ML-HSE06 gives CaZr2O5 (C2/c) an estimated E_g of 5.48 eV.

ML-HSE06 predicts that CuMgAl2GeSb3Te2 (C222) has an estimated E_g of 1.08 eV.

ML-HSE06 gives K2CeRuBr4Cl10 (I4/mmm) an estimated E_g of 1.38 eV.

ML-HSE06 gives MgFe2GeWO8 (P-1) an estimated E_g of 2.03 eV.

ML-HSE06 gives Sb2OSe2 (Pnma) an estimated E_g of 1.14 eV.

ML-DD-r²SCANH gives RbMgCdPd2Se5 (Cc) an estimated E_g of 1.21 eV.

ML-HSE06 predicts that Ba7Fe4Cu4RuO21 (P4/mmm) has an estimated E_g of 0.00 eV.

ML-HSE06 predicts that BiV7O8 (I-42m) has an estimated E_g of 0.34 eV.

ML-HSE06 gives Na2Th8(CN2)5N8 (I4/mmm) an estimated E_g of 2.29 eV.

ML-HSE06 gives RuTeSe (P2_13) an estimated E_g of 1.02 eV.

ML-HSE06 gives Mo2SnS6 (Cmm2) an estimated E_g of 1.24 eV.

ML-HSE06 predicts that AgGaO2 (P4_2/m) has an estimated E_g of 2.34 eV.